an InGaSb₂(100) [P-4m2] [zincblende (110)]/HfSe₂(0001) [P-3m1] stack was studied in ML-r2SCAN+rVV10 with HSE06 band edges, where its VBO (InGaSb₂ relative to HfSe₂) equals 0.98 eV.

Within ML-r2SCAN+rVV10 with HSE06 band edges, I4/mmm Tb2O2Te(103) on P42/mnm SnO2(100) (remark: 4f levels left out) is found to have a VBO (Tb₂O₂Te relative to SnO₂) of 3.13 eV.

a GaSb(110) [F-43m]/BaSrTi₂O₆(110) [I4mm] [perovskite (100)] stack was studied in ML-r2SCAN+rVV10 with HSE06 band edges, where its VBO (GaSb relative to BaSrTi₂O₆) equals 2.99 eV.

Within ML-r2SCAN+rVV10 with HSE06 band edges, an AlGaN₂(100) [Pmc2₁] [wurtzite (11-20)]/AgCl(100) [Fm-3m] stack is found to have a VBO (AlGaN₂ relative to AgCl) of 0.30 eV.

an InSe(0001) [P6₃/mmc]/CdS(11-20) [P6₃mc] stack was studied in ML-r2SCAN+rVV10 with HSE06 band edges, where its VBO (InSe relative to CdS) equals 0.77 eV.

Within ML-r2SCAN+rVV10 with HSE06 band edges, Fm-3m NaCl(100) on P63/mmc MoTe2(0001) is found to have a VBO (NaCl relative to MoTe₂) of -2.52 eV.

Within ML-r2SCAN+rVV10 with HSE06 band edges, a SrTiO₃(100) [Pm-3m]/Nb₂O₅(111) [C2/c] stack is found to have a VBO (SrTiO₃ relative to Nb₂O₅) of 0.77 eV.

a Na₃OCl(110) [Pm-3m]/NiO(100) [Fm-3m] stack was studied in ML-r2SCAN+rVV10 with HSE06 band edges, where its VBO (Na₃OCl relative to NiO) equals 0.78 eV.